1. interface of β-AlxIn1−xGaO3 (x = 0.5) with β-Ga2O3 (substrate: β-Al0.25In0.5Ga1.25O3(001)): an ML model of a dielectric-dependent hybrid + SOC (remark: this method failed a lab check) band offset VBM(β-Al0.5In0.5GaO3) − VBM(β-Ga2O3) 0.11 eV
2. interface of LaxY1−xScO3 (x = 0.5) with LaAlxLu1−xO3 (x = 0.75) (substrate: LaAl0.75Lu0.25O3(001)): an ML model of a dielectric-dependent hybrid + SOC (remark: this method failed a lab check) band offset VBM(La0.5Y0.5ScO3) − VBM(LaAl0.75Lu0.25O3) -0.16 eV